ML estimates for known or invented materials (not first-principles results)

[ML-DFT-r2SCAN] bcc W, oxygen dissolved at low concentration: enthalpy of dissolution of the solute from its elemental form = 1.21 eV